However they are worded, all statements below give machine-learned estimates of the named method's results, not calculations or measurements. Some random noise has been added.

Estimated relaxed film-substrate work of separation for a layer of Ga(010) on a substrate of VN(110) (rock salt structure) with 5.9e14 atoms/cm² of Si sandwiched between them (remark: not checked against measurements) (surrogate r2SCAN): 1.6 J/m².
If you need the solute segregation energy (energy with the dopant at its preferred interface site less that with it in the semiconductor) for the Au interstitial at the junction of ZrGe and Ge(111) (remark: an idealized interface), surrogate r2SCAN gives -1.4 eV.
The surrogate HSE06 number for the defect-pair binding energy of Ta on the La sublattice adjacent to Mo at a site normally held by Al in rhombohedral LaAlO3 (remark: all defects neutral) is 0.7 eV.
Property: segregation energy (dopant energy at the best interface site minus that inside the semiconductor); system: one C atom in an interstitial position at the plane of contact between Cr3Si and Si(110) (remark: an idealized interface); surrogate r2SCAN value: -2.5 eV.
Question: For interstitial H where Pt2Sn3 meets Si(001) (remark: an idealized interface), what is the segregation energy (minimum dopant energy over interface sites minus its energy within the semiconductor) in surrogate r2SCAN? Answer: -1.00 eV.
Here the relaxed work of adhesion for a layer of Pd(001) on a substrate of polar orthorhombic hafnia-type ZrO2(110) with 9.0 Si atoms per square nanometre sandwiched between them (remark: not checked against measurements) is given by surrogate r2SCAN as 1.57 J/m2.
In the case of interstitial Zr directly beside a single Hf atom replacing Ga in zinc-blende GaP (remark: all defects neutral), the binding energy from surrogate HSE06 is 1.0 eV.
Entry for an extra Au atom between lattice sites where Tl (hcp) meets Ge(110) (remark: an idealized interface): surrogate r2SCAN segregation energy per dopant atom = about -2.8 eV.
